BaCa5Te6 (C2/m), Ca vacancy, in the growth that favours it most by ML-r2SCAN+rVV10 with HSE06 band edges (remark: further charges may be stable) → defect formation energy at mid-gap 0.75 eV
orthorhombic GeTe6O18 (No. 38) by ML-DFT-HSE06 → estimated band gap Eg 2.85 eV
triclinic Cs4Sc2O11 (No. 2) by ML-DFT-r2SCAN → electronic contribution to the dielectric constant 2.84
β-Al0.5In0.25Ga1.25O3/β-In0.5Ga1.5O3 on β-Al0.5In0.5GaO3(001) by an ML model of a dielectric-dependent hybrid + spin-orbit coupling (remark: this method failed a lab check) → valence band lineup (β-Al0.5In0.25Ga1.25O3 measured from β-In0.5Ga1.5O3) 0.04 eV
a-GeSiON (19.9 at.% Ge, 15.6 at.% Si, 51.6 at.% O and 12.9 at.% N) by ML-r2SCAN with HSE06's shift (remark: a learned potential made the glass; this method failed a lab check) → estimated Tauc-plot optical bandgap 4.35 eV
trigonal SiO2 (No. 164), (0001) surface by ML-r2SCAN+rVV10 → ionization potential (IP) 8.84 eV
hexagonal WScB3 (No. 187), (0001) surface by ML-RPBE → ΔE_N (RPBE) -1.82 eV
orthorhombic Cu3Ba4O7 (No. 63) by ML-DFT-r2SCAN → estimated band gap Eg 0.77 eV
CaO(001) with an Al(111) overlayer by ML-r2SCAN+rVV10 with HSE06 band edges → n-SBH 1.64 eV
garnet-type W2Nd3Li3O12, (110) surface by ML-DFT-PBEsol → specific surface energy 1.18 J/m^2
orthorhombic YIn3O6 (No. 73) by ML-DFT-r2SCAN → average LTC at room temperature excluding isotope scattering, from r2SCAN Boltzmann transport calculations 8.8 W/(m·K)
a-Ge–As–Te (60 at.% Ge, 37 at.% As and 3 at.% Te) by ML-r2SCAN+rVV10 (remark: a learned potential made the glass) → modulus of elasticity 58 GPa
cubic NbAg3O4 (No. 218), (100) surface, from the bulk band edges by ML-DFT-HSE06 → ionization potential (IP) 6.36 eV
triclinic HfNiS3 (No. 2) by ML-r2SCAN+rVV10 → CBM effective mass 1.01 m₀
NaTaO3–CaxPb1−xSnO3 (x = 0.5) heterointerface, (001) orientation, at the in-plane lattice constant of Ca0.5Pb0.5SnO3 by an ML model of a dielectric-dependent hybrid + spin-orbit coupling (remark: this method failed a lab check) → conduction band lineup (Ca0.5Pb0.5SnO3 measured from NaTaO3) 0.03 eV
Si12Ta5Se22 (P1), (001) surface by ML-r2SCAN+rVV10 → specific surface energy 0.16 J/m^2
tetragonal SnBe2SiAs4 (No. 82), neutral vacancy on the beryllium sublattice (V_{Be}), Be-rich by ML-r2SCAN+rVV10 → formation energy 2.68 eV
monoclinic ordered Ga0.125Al0.875As (No. 8), arsenic vacancy hopping, ion charge: -3, path: the easiest by ML-r2SCAN on a learned potential's paths → activation barrier for hopping 2.05 eV
hexagonal Pd6GeSe2 (No. 189) by ML-DFT-PBEsol → G 26.7 GPa
a-SiTaYON (20.2 at.% Si, 11.3 at.% Ta, 1.7 at.% Y, 58.1 at.% O and 8.7 at.% N) by ML-DFT-HSE06 (remark: a learned potential made the glass) → estimated Eg including tail states 3.97 eV
orthorhombic Mg2GeO4 (No. 74), selenium atom occupying an oxygen lattice site (Se_{O}), at the chemical potential limit most favorable to the defect by ML-r2SCAN with HSE06 band edges (remark: further charges may be stable) → defect formation energy at mid-gap 2.61 eV
ReLa/a-ZrO2 gate stack by ML-DFT-r2SCAN (remark: a learned potential made the glass) → work of separation with slabs frozen at the interface geometry 3.16 J/m^2
a-Sm2O3 on an InP substrate by ML-r2SCAN with hybrid band edges (remark: a learned potential made the glass; this method failed a lab check; 4f levels left out) → conduction-edge offset (Sm2O3 relative to InP) 2.11 eV
tetragonal Ga6TeSe6S4 (No. 87), at T = 300 K by ML-DFT-r2SCAN → monoisotopic lattice thermal conductivity 4.1 W/(m·K)